A fitted model's guesses for materials that may not exist (not first-principles results)

[ML-r²SCAN] Ir4RhGa (Pm, #6): ε″ (interband, 0.5 eV) = 142
[ML-r²SCAN] ZnPd2Ca2 (Immm, #71): ε″ (interband, 0.5 eV) = 39.9
[ML-r²SCAN] In8SrBaGe6 (Amm2, #38): ε″ (interband, 0.5 eV) = 60
[ML-r²SCAN] IrCu2Ag8 (C2/m): ε″ (interband, 0.5 eV) = 91
[ML-r²SCAN] Zn2RhDy (Fm-3m, #225): ε″ (interband, 0.5 eV) = 48
[ML-r²SCAN] AlIn3Pt2Sc2 (Cm, #8): ε″ (interband, 0.5 eV) = 40.0
[ML-r²SCAN] Pd4YCa (P-6m2, #187): ε″ (interband, 0.5 eV) = 48
[ML-r²SCAN] Ir5NiCr6 (Immm, #71): ε″ (interband, 0.5 eV) = 115
[ML-r²SCAN] ZnGa3Ir2Sc2 (Cm, #8): ε″ (interband, 0.5 eV) = 64
[ML-r2SCAN+rVV10] PtLa4I2S (P2/m, #10): ε″ (interband, 0.5 eV) = 36.9
[ML-r²SCAN] Sc4GaCSb (Cmcm): ε″ (interband, 0.5 eV) = 22.8
[ML-r²SCAN] Zn3Ca4Si5 (P-6m2, #187): ε″ (interband, 0.5 eV) = 9.9
[ML-r²SCAN] La2Pu (Fd-3m, #227): ε″ (interband, 0.5 eV) = 107
[ML-r²SCAN] Au2Mg10Ba (Fmmm, #69): ε″ (interband, 0.5 eV) = 128
[ML-r²SCAN] ScMg11Ca (C2/m, #12): ε″ (interband, 0.5 eV) = 108
[ML-r²SCAN] Rh2Pt3Zn14Mg5 (Pmma, #51): ε″ (interband, 0.5 eV) = 114
[ML-r²SCAN] AlGa2Lu (Cm, #8): ε″ (interband, 0.5 eV) = 47
[ML-r²SCAN] Hf4AlSi (I422): ε″ (interband, 0.5 eV) = 51
[ML-r²SCAN] Mg5Sb (Cmmm, #65): ε″ (interband, 0.5 eV) = 74
[ML-r²SCAN] In12Mn2Sc9Hf6Y3 (P3m1, #156): ε″ (interband, 0.5 eV) = 49
[ML-r²SCAN] Ni5CrMg4 (P4/mmm, #123): ε″ (interband, 0.5 eV) = 87
[ML-r²SCAN] PtIr3N (Pm-3m, #221): ε″ (interband, 0.5 eV) = 135
[ML-r²SCAN] Al3Ir4La2Ge (P-4m2, #115): ε″ (interband, 0.5 eV) = 49
[ML-r²SCAN] In4Ga2Ni (C2/m, #12): ε″ (interband, 0.5 eV) = 110